Estimates for ideal, clean interfaces

Calculations on tetragonal barium orthostannate (001) deposited on α-GaF3 (10-14) with ML-estimated r2SCAN+rVV10 yield a work of separation of 0.52 J m-2.